These calculated values have been blurred a little, so none is exact

With approximate HSE06 hybrid DFT, we obtain for the (Te_Si–C_i) defect complex in Si a pair binding energy (positive = bound) for (Te_Si–C_i)²⁺ from Te_Si²⁺ + C_i⁰ of 1.07 eV.